Machine-learning estimates, not calculations

{"formula": "cubic ThNiSn (110)/cubic MgO (100) interface", "xc": "ML-r²SCAN+rVV10", "ideal work of separation (W_sep) [J m⁻²]": 0.71}
{"formula": "VSi₂ (112̄1) covered by Ta (110)", "xc": "ML-r²SCAN+rVV10", "remark": "this method has passed no lab check, and failed one on pairs that react", "separation work [J m⁻²]": 4.31}
{"formula": "tetragonal Pd₄Se (100)/cubic Pt (110) interface", "xc": "ML-r²SCAN+rVV10", "ideal work of separation (W_sep) [J m⁻²]": 3.82}
{"formula": "hexagonal Cd (101̄0)/orthorhombic SrCaSn (100) interface", "xc": "ML-r²SCAN+rVV10", "remark": "this method failed a lab check: work of separation", "ideal work of separation (W_sep) [J m⁻²]": 1.24}
{"formula": "R-3m B13C2(01-12) on P-3m1 Pr2O2S(01-11)", "xc": "ML-r²SCAN+rVV10", "remark": "this method failed a lab check: work of separation", "ideal work of separation (W_sep) [J m⁻²]": 1.74}
{"formula": "tetragonal Mo₂N (100)/orthorhombic ZrGe₂ (021) interface", "xc": "ML-r²SCAN+rVV10", "ideal work of separation (W_sep) [J m⁻²]": 2.49}
{"formula": "orthorhombic ZnO₂H₂ (001)/orthorhombic SrCaSi (100) interface", "xc": "ML-r²SCAN+rVV10", "ideal work of separation (W_sep) [J m⁻²]": 2.17}
{"formula": "P63/mmc Mg(0001) on C2/c CaGa4O7(100)", "xc": "ML-r²SCAN+rVV10", "remark": "this method failed a lab check: work of separation", "ideal work of separation (W_sep) [J m⁻²]": 1.83}
{"formula": "hexagonal NaO (101̄0)/rhombohedral KPrO₂ (101̄4) interface", "xc": "ML-r²SCAN+rVV10", "ideal work of separation (W_sep) [J m⁻²]": 0.87}
{"formula": "Pm-3m SrTl(111) on Fm-3m Cu(111)", "xc": "ML-r²SCAN+rVV10", "ideal work of separation (W_sep) [J m⁻²]": 1.94}
{"formula": "tetragonal Bi₂O₂Te (103)/cubic ZnSe (110) interface", "xc": "ML-r²SCAN+rVV10", "ideal work of separation (W_sep) [J m⁻²]": 0.51}
{"formula": "hexagonal MnSb (101̄0)/cubic PdAs₂ (100) interface", "xc": "ML-r²SCAN+rVV10", "ideal work of separation (W_sep) [J m⁻²]": 1.53}
{"formula": "cubic RhSi (110)/orthorhombic Ca₃SiO (001) interface", "xc": "ML-r²SCAN+rVV10", "remark": "this method failed a lab check: work of separation", "ideal work of separation (W_sep) [J m⁻²]": 2.12}
{"formula": "hexagonal C (0001)/cubic PrH₂ (111) interface", "xc": "ML-r²SCAN+rVV10", "ideal work of separation (W_sep) [J m⁻²]": 0.71}
{"formula": "P63/mmc NbSe2(0001) on Fm-3m NaBr(100)", "xc": "ML-r²SCAN+rVV10", "remark": "this method failed a lab check: work of separation", "ideal work of separation (W_sep) [J m⁻²]": 0.25}
{"formula": "P63/mmc C(0001) on R-3m Bi4Te3(10-14)", "xc": "ML-r²SCAN+rVV10", "remark": "this method failed a lab check: work of separation", "ideal work of separation (W_sep) [J m⁻²]": 0.26}
{"formula": "Pm-3m ZrRu(110) on F-43m CdS(110)", "xc": "ML-r²SCAN+rVV10", "remark": "this method failed a lab check: work of separation", "ideal work of separation (W_sep) [J m⁻²]": 2.33}
{"formula": "C2/m CoGe(110) on Pm-3m TmTl(110)", "xc": "ML-r²SCAN+rVV10", "ideal work of separation (W_sep) [J m⁻²]": 2.66}
{"formula": "P6/mmm FeSn(10-10) on Fd-3m ZrMo2(110)", "xc": "ML-r²SCAN+rVV10", "ideal work of separation (W_sep) [J m⁻²]": 3.4}
{"formula": "R-3 Pd20Te7(11-20) on P6222 NbSi2(10-10)", "xc": "ML-r²SCAN+rVV10", "ideal work of separation (W_sep) [J m⁻²]": 3.21}
{"formula": "F-43m CuI(100) on P3121 BaZnO2(10-12)", "xc": "ML-r²SCAN+rVV10", "ideal work of separation (W_sep) [J m⁻²]": 0.83}
{"formula": "cubic VH₂ (111)/tetragonal Pa (101) interface", "xc": "ML-r²SCAN+rVV10", "ideal work of separation (W_sep) [J m⁻²]": 2.7}
{"formula": "tetragonal HfO₂ (101)/monoclinic Bi₂O₃ (010) interface", "xc": "ML-r²SCAN+rVV10", "ideal work of separation (W_sep) [J m⁻²]": 0.65}
{"formula": "AgMg(110) on W2C(101) (ζ-Fe2N structure)", "xc": "ML-r²SCAN+rVV10", "remark": "this method has passed no lab check, and failed one on pairs that react", "separation work [J m⁻²]": 2.59}